Estimated by a model fitted to DFT

formula & method & remark & interfacial work of separation [J/m2] \\
\hline
FeNi(100) grown on AlGaN2(100) [wurtzite (11-20)] & ML-predicted r²SCAN+rVV10 & this method failed a lab check: work of separation & 2.27 \\
P-3m1 Ni2In3(01-11) on P63/mmc MoS2(0001) & ML-predicted r²SCAN+rVV10 & this method failed a lab check: work of separation & 0.54 \\
P63/mmc Mg(10-10) on P63mc GaN(11-20) & ML-predicted r²SCAN+rVV10 & this method failed a lab check: work of separation & 1.71 \\
ThTe(111) grown on CuInSe2(101) & ML-predicted r²SCAN+rVV10 & this method failed a lab check: work of separation & 2.4 \\
Tb(0001) grown on HfB12(100) & ML-predicted r²SCAN+rVV10 & - & 4.39 \\
Mg2Ge(111) grown on GaAs(111)B & ML-predicted r²SCAN+rVV10 & - & 1.22 \\
Cu2CdSnTe4(101) grown on BiO2(100) & ML-predicted r²SCAN+rVV10 & - & 0.45 \\
TmAu(100) grown on AlF3(01-12) & ML-predicted r²SCAN+rVV10 & this method failed a lab check: work of separation & 1.37 \\
PrPt2(110) grown on Sc2Se3(001) & ML-predicted r²SCAN+rVV10 & this method failed a lab check: work of separation & 1.62 \\
bcc W(100) grown on Cu2CdSiS4(110) & ML-predicted r²SCAN+rVV10 & this method failed a lab check: work of separation & 2.63 \\
MoO3(100) grown on BaO2(001) & ML-predicted r²SCAN+rVV10 & - & 0.57 \\
HfSe2(0001) grown on CaO2H2(0001) & ML-predicted r²SCAN+rVV10 & - & 0.31 \\
Pm-3m Ni3Ge(111) on I4/mcm CuAl2(110) & ML-predicted r²SCAN+rVV10 & - & 3.81 \\
V6Si5(010) grown on RbAlF4(001) & ML-predicted r²SCAN+rVV10 & this method failed a lab check: work of separation & 0.16 \\
ZrGe2(021) grown on rhombohedral CuAlO2(01-12) & ML-predicted r²SCAN+rVV10 & this method failed a lab check: work of separation & 0.68 \\
I4/mcm TiSb2(101) on R-3m LaCuO2(11-20) & ML-predicted r²SCAN+rVV10 & this method failed a lab check: work of separation & 1.08 \\
ZrGe(001) grown on Cu3Au(110) & ML-predicted r²SCAN+rVV10 & - & 2.56 \\
Ti3AlC(100) grown on PtSn(10-11) & ML-predicted r²SCAN+rVV10 & - & 3.68 \\
Ta2Ni(101) grown on CaI2(0001) & ML-predicted r²SCAN+rVV10 & this method failed a lab check: work of separation & 0.38 \\
Cs2HgO2(001) grown on BaHI(001) & ML-predicted r²SCAN+rVV10 & - & 0.16 \\
Sc3InN(100) grown on VTc(110) & ML-predicted r²SCAN+rVV10 & - & 3.64 \\
Ru5Si3(100) grown on SrHg(111) & ML-predicted r²SCAN+rVV10 & - & 2.41 \\
V3Sn(110) grown on SiO2(100) (P4_12_12) & ML-predicted r²SCAN+rVV10 & this method failed a lab check: work of separation & 3.55 \\
RuO2(101) grown on La2Pd2O5(100) & ML-predicted r²SCAN+rVV10 & this method failed a lab check: work of separation & 1.25 \\